Surrogate-model predictions (not calculations)

amorphous Mg₇Sb₁₂Se₈₁ (at.%); an ML model of a learned potential; dens. 4.44 g/cm3
amorphous (SiO₂)₀.₇₃₄(Ta₂O₅)₀.₁₈₃(SrO)₀.₀₈₃; an ML model of a learned potential; dens. 3.94 g/cm3
amorphous Sr69Al16Sb15 oxide; an ML model of a learned potential; dens. 4.24 g/cm3
amorphous (Al₂O₃)₀.₃₉₄(SiO₂)₀.₅₄(Y₂O₃)₀.₀₆₆; an ML model of a learned potential; dens. 2.84 g/cm3
amorphous Mg52As48 oxide; an ML model of a learned potential; dens. 3.50 g/cm3
amorphous Pt₂₉Sb₁₄Te₁₅S₄₂ (at.%); an ML model of a learned potential; dens. 4.76 g/cm3
amorphous Si₀.₇₈Ta₀.₁₅Mg₀.₀₇O₁.₀₂₃N₀.₆₅₄; an ML model of a learned potential; dens. 3.61 g/cm3
amorphous Si₀.₅₄Sc₀.₂₂Sr₀.₂Ti₀.₀₄O₁.₃₅₈N₀.₂₂₁; an ML model of a learned potential; dens. 3.22 g/cm3
amorphous Al₀.₅₃Si₀.₄La₀.₀₇O₁.₄₁₁N₀.₁₉₂; an ML model of a learned potential; dens. 3.03 g/cm3
amorphous As55Mg39Ta6 oxide; an ML model of a learned potential; dens. 3.87 g/cm3
amorphous Si49Al45Ti6 oxynitride with 32% N; an ML model of a learned potential; dens. 2.81 g/cm3
amorphous Ge₁₁As₄₇Te₃₇Se₅ (at.%); an ML model of a learned potential; dens. 5.03 g/cm3
amorphous As9Ge3Se88; an ML model of a learned potential; dens. 4.09 g/cm3
amorphous (GeO₂)₀.₇₄₁(Sc₂O₃)₀.₁₇₆(TiO₂)₀.₀₈₂; an ML model of a learned potential; dens. 3.66 g/cm3
amorphous Sb23Ga8Si60Te9; an ML model of a learned potential; dens. 4.46 g/cm3
amorphous Sb32Si7Te34S27; an ML model of a learned potential; dens. 4.80 g/cm3
amorphous Mg45Al28Si27 oxide; an ML model of a learned potential; dens. 2.73 g/cm3
amorphous Y₀.₅₆Si₀.₄₄O₁.₃₁₆N₀.₂₆₉; an ML model of a learned potential; dens. 4.20 g/cm3
amorphous Si₅Se₉₁S₄ (at.%); an ML model of a learned potential; dens. 3.84 g/cm3
amorphous Si94Al6 oxynitride with 35% N; an ML model of a learned potential; dens. 2.60 g/cm3
amorphous As58Sb11S31; an ML model of a learned potential; dens. 4.02 g/cm3
amorphous Si₆As₁₈Te₁₀S₆₆ (at.%); an ML model of a learned potential; dens. 2.84 g/cm3
amorphous La₀.₅₄Si₀.₃₆Y₀.₁O₁.₂₀₁N₀.₃₁₉; an ML model of a learned potential; dens. 5.15 g/cm3
amorphous Sc₃₅Ge₃₄Se₃₁ (at.%); an ML model of a learned potential; dens. 4.28 g/cm3
amorphous Si₆As₃₀Sb₁₇Te₁₉Se₂₈ (at.%); an ML model of a learned potential; dens. 4.82 g/cm3
amorphous (SiO₂)₀.₈₇₆(Al₂O₃)₀.₀₈₄(La₂O₃)₀.₀₃₉; an ML model of a learned potential; dens. 2.54 g/cm3
amorphous Sc₀.₄₄Y₀.₃Si₀.₂₆O₁.₁₆₅N₀.₃₁; an ML model of a learned potential; dens. 4.05 g/cm3
amorphous Si72Se28; an ML model of a learned potential; dens. 3.45 g/cm3
amorphous As₃₀Te₄₇Se₁₁S₁₂ (at.%); an ML model of a learned potential; dens. 4.93 g/cm3
amorphous (TiO₂)₀.₃₇(SiO₂)₀.₃₅(MgO)₀.₂₈; an ML model of a learned potential; dens. 3.17 g/cm3
amorphous Ga₇Sb₁₈Se₇₅ (at.%); an ML model of a learned potential; dens. 4.82 g/cm3
amorphous Sb68Ta26Ti6 oxide; an ML model of a learned potential; dens. 5.04 g/cm3